A fitted model's guesses for materials that may not exist (not simulated directly):

ML-r2SCAN with HSE06's shift run on amorphous Ge0.89Mg0.11O1.54N0.23 (remark: a learned potential made the glass; this method failed a lab check) finished: predicted Tauc gap = 3.96 eV